Surrogate-model predictions

formula & symmetry & case & method & remark & result \\
\hline
α-quartz SiO$_{2}$ & - & Na on the Si site complexed with Sn on the Si site & ML-estimated hybrid DFT (HSE06) & - & E$_{b}$ (> 0 is attractive) for neutral pair from neutral constituents 0.86 eV \\
bulk 2H-WS$_{2}$ & P6$_{3}$/mmc & $\mathrm{Br_{i}}$ migration, 1- charge state & estimated DFT (r2SCAN) & - & migration barrier 1.04 eV \\
tetragonal ZrSiO$_{4}$ & I4$_{1}$/amd & F on the O site complexed with Ti on the Si site & estimated hybrid DFT (HSE06) & - & E$_{b}$ (> 0 is attractive) for $\mathrm{F_{O}}^{-}$ + $\mathrm{Ti_{Si}}^{0}$ ⇌ ($\mathrm{F_{O}}$–$\mathrm{Ti_{Si}}$)$^{-}$ 1.19 eV \\
rhombohedral perovskite LaAlO$_{3}$ & - & Ca on the La site complexed with Zr on the Al site & ML-predicted hybrid DFT (HSE06) & shallow levels aren't counted & (2+/+) thermodynamic transition level above the valence band edge 0.02 eV \\
monoclinic Ga$_{2}$O$_{3}$ & - & Ge on the Ga site complexed with an interstitial vanadium atom & ML-hybrid DFT (HSE06) & - & E$_{b}$ (> 0 is attractive) for $\mathrm{Ge_{Ga}}^{+}$ + $\mathrm{vanadium_{i}}^{+}$ ⇌ ($\mathrm{Ge_{Ga}}$–$\mathrm{vanadium_{i}}$)$^{2+}$ -0.35 eV \\
α-quartz GeO$_{2}$ & P3$_{1}$21 & $\mathrm{Fe_{i}}$ migration, 1+ charge state & surrogate DFT (r2SCAN) & - & migration barrier 0.21 eV \\
hexagonal BN & - & Fe on the B site complexed with O on the N site & ML-estimated hybrid DFT (HSE06) & - & E$_{b}$ (> 0 is attractive) for $\mathrm{Fe_{B}}^{-}$ + $\mathrm{O_{N}}^{-}$ ⇌ ($\mathrm{Fe_{B}}$–$\mathrm{O_{N}}$)$^{2-}$ 2.38 eV \\
wurtzite BeO & P6$_{3}$mc & vacancy-mediated Ti diffusion on the Be sublattice, 2- charge state & estimated hybrid DFT (HSE06) & - & migration barrier 2.15 eV \\
zincblende GaAs & F-43m & Li on the Ga site complexed with an interstitial O atom & ML-predicted hybrid DFT (HSE06) & - & E$_{b}$ (> 0 is attractive) for $\mathrm{Li_{Ga}}^{0}$ + $\mathrm{O_{i}}^{0}$ ⇌ ($\mathrm{Li_{Ga}}$–$\mathrm{O_{i}}$)$^{0}$ 0.86 eV \\
zincblende GaP & F-43m & $\mathrm{Pt_{i}}$ migration, neutral charge state & ML-predicted DFT (r2SCAN) & - & migration barrier 0.69 eV \\
monoclinic ZrO$_{2}$ & - & Ga on the Zr site complexed with an interstitial Ni atom & ML-predicted hybrid DFT (HSE06) & shallow levels aren't counted & (2+/+) thermodynamic transition level above the valence band edge 1.26 eV \\
wurtzite GaN & P6$_{3}$mc & W on the Ga site complexed with an interstitial H atom & estimated hybrid DFT (HSE06) & shallow levels aren't counted & (4+/3+) thermodynamic transition level above the valence band edge 0.8 eV \\
α-Al$_{2}$O$_{3}$ & - & Ag on the Al site complexed with Y on the Al site & surrogate hybrid DFT (HSE06) & shallow levels aren't counted & (+/0) thermodynamic transition level above the valence band edge 0.55 eV \\
rutile SnO2 & P42/mnm & Na on Sn's site next to interstitial Fe & ML-predicted hybrid DFT (HSE06) & shallow levels aren't counted & (+/0) thermodynamic transition level above the valence band edge 1.26 eV \\
diamond cubic Si & Fd-3m & substitutional Bi impurity complexed with an interstitial Cu atom & estimated hybrid DFT (HSE06) & shallow levels aren't counted & (+/0) thermodynamic transition level below the conduction band edge 0.33 eV \\
C54 TiSi$_{2}$ & Fddd & vacancy-mediated Br diffusion on the Ti sublattice & surrogate DFT (r2SCAN) & - & migration barrier 3.84 eV \\
ferroelectric orthorhombic HfO$_{2}$ & - & C on the O site complexed with an interstitial Be atom & ML-predicted hybrid DFT (HSE06) & - & E$_{b}$ (> 0 is attractive) for neutral pair from neutral constituents 4.69 eV \\
ZB InP & - & B on the In site complexed with an interstitial Na atom & surrogate hybrid DFT (HSE06) & - & E$_{b}$ (> 0 is attractive) for $\mathrm{B_{In}}^{0}$ + $\mathrm{Na_{i}}^{+}$ ⇌ ($\mathrm{B_{In}}$–$\mathrm{Na_{i}}$)$^{+}$ 0.01 eV \\
C & Fd-3m & Li on C's site next to Mg on C's site & estimated hybrid DFT (HSE06) & shallow levels aren't counted & (2-/3-) thermodynamic transition level below the conduction band edge 0.26 eV \\
diamond-cubic Ge & Fd-3m & Si on Ge's site next to Zr on Ge's site & estimated hybrid DFT (HSE06) & - & E$_{b}$ (> 0 is attractive) for $\mathrm{Si_{Ge}}^{0}$ + $\mathrm{Zr_{Ge}}^{0}$ ⇌ ($\mathrm{Si_{Ge}}$–$\mathrm{Zr_{Ge}}$)$^{0}$ 0.02 eV \\
HfSiO4 & I41/amd & C migration by the interstitial mechanism, zircon-type, charge 0 & ML-predicted hybrid DFT (HSE06) & - & migration barrier 1.74 eV \\
InGaZnO4 & P2/m & Be on In's site next to interstitial vanadium (V, which isn't a vacancy), an ordered alloy & ML-predicted hybrid DFT (HSE06) & shallow levels aren't counted & (2+/+) thermodynamic transition level above the valence band edge 2.46 eV \\
w-AlN & - & Nb on the Al site complexed with an interstitial Cr atom & surrogate hybrid DFT (HSE06) & - & E$_{b}$ (> 0 is attractive) for $\mathrm{Nb_{Al}}^{0}$ + $\mathrm{Cr_{i}}^{+}$ ⇌ ($\mathrm{Nb_{Al}}$–$\mathrm{Cr_{i}}$)$^{+}$ 1.17 eV \\
monoclinic HfZrO$_{4}$ & Pc & Ag on the Zr site complexed with P on the Hf site, alloy in an ordered configuration & ML-estimated hybrid DFT (HSE06) & - & E$_{b}$ (> 0 is attractive) for neutral pair from neutral constituents 4.53 eV \\